Surrogate-model predictions

* Mg-ended cubic perovskite-structured KMgF₃(001)/Cu₃Au(111) interface: ML-predicted r²SCAN+rVV10 (remark: this method failed a lab check: a work of adhesion's change between two substrates) interfacial cleavage energy 0.51 J/m²
* rhombohedral NiS(112̄0) on cubic LaRh₂(111): ML-predicted r²SCAN+rVV10 work of separation (WoS) 2.51 J/m²
* cubic LaB₆(111) on orthorhombic Li₂PdO₂(011): ML-predicted r²SCAN+rVV10 (remark: this method failed a lab check: work of separation) work of separation (WoS) 1.03 J/m²
* Sn(100) on Nb2C(01−11) (anti-CdI2 structure): ML-predicted r²SCAN+rVV10 (remark: this method has passed no lab check, and failed one on pairs that react) interfacial cleavage energy 2.27 J/m²
* Pm-3n Nb3Ge(110) on Fm-3m PbS(110): ML-predicted r²SCAN+rVV10 (remark: this method failed a lab check: work of separation) work of separation (WoS) 2.78 J/m²
* orthorhombic Co₂Si(001) on tetragonal Nb₅Si₃(110): ML-predicted r²SCAN+rVV10 work of separation (WoS) 4.47 J/m²
* B2 TiRe(111) on γ′-Cu₃Al(001): ML-predicted r²SCAN+rVV10 work of separation (WoS) 3.98 J/m²
* hexagonal Ti(0001) on rhombohedral NaRhO₂(0001): ML-predicted r²SCAN+rVV10 (remark: this method failed a lab check: work of separation) work of separation (WoS) 0.81 J/m²
* orthorhombic K₂Se₃(110) on hexagonal Sr₃GaN₃(0001): ML-predicted r²SCAN+rVV10 work of separation (WoS) 0.7 J/m²
* P-3m1 PtSe2(0001) on P63mc ZnS(0001)A: ML-predicted r²SCAN+rVV10 (remark: this method failed a lab check: work of separation) work of separation (WoS) 0.26 J/m²
* orthorhombic YGe₃(010) on orthorhombic BiTi₈O₇(010): ML-predicted r²SCAN+rVV10 work of separation (WoS) 2.05 J/m²
* F-43m BP(100) on I4/mmm Cs2HgO2(001): ML-predicted r²SCAN+rVV10 work of separation (WoS) 3.53 J/m²
* hexagonal Nb₂GaC(101̄0) on trigonal Te(101̄0): ML-predicted r²SCAN+rVV10 (remark: this method failed a lab check: work of separation) work of separation (WoS) 1.52 J/m²
* hexagonal Zn(0001) on B2 VTc(100): ML-predicted r²SCAN+rVV10 work of separation (WoS) 3.54 J/m²
* marcasite-type NiSb₂(010) on hexagonal LiO(101̄2): ML-predicted r²SCAN+rVV10 (remark: this method failed a lab check: work of separation) work of separation (WoS) 0.91 J/m²
* trigonal CaCd₂Sb₂(0001) on rhombohedral Th₃N₄(0001): ML-predicted r²SCAN+rVV10 work of separation (WoS) 0.94 J/m²